# Properties predicted by machine learning for materials that may not exist

Ca2Ni3Ga [#194] by ML-r²SCAN → orientation-averaged linear expansion coefficient α(300 K) 15.3 ppm/K
LiMgPdSn-type TiFeCoAl by ML-r²SCAN, quasi-harmonic to first order → mean linear thermal expansion coefficient at 300 K from r2SCAN 6.9 ppm/K
Y3TaTe7 [#20] by ML-r²SCAN → orientation-averaged linear expansion coefficient α(300 K) 11.5 ppm/K
LaTaTiO6 [P-31c] by ML-r²SCAN, quasi-harmonic to first order → mean linear thermal expansion coefficient at 300 K from r2SCAN 6.4 ppm/K
Re4Ge7 [#122] by ML-r²SCAN, quasi-harmonic to first order → mean linear thermal expansion coefficient at 300 K from r2SCAN 7.7 ppm/K
AgFeSeO [Cc] by ML-r²SCAN+rVV10, quasi-harmonic to first order → mean linear thermal expansion coefficient at 300 K from r2SCAN 6.8 ppm/K
InSn4 [#68] by ML-r²SCAN → orientation-averaged linear expansion coefficient α(300 K) 21.2 ppm/K
NaCuZnGeTe4 [#82] by ML-r²SCAN+rVV10, quasi-harmonic to first order → mean linear thermal expansion coefficient at 300 K from r2SCAN 10.7 ppm/K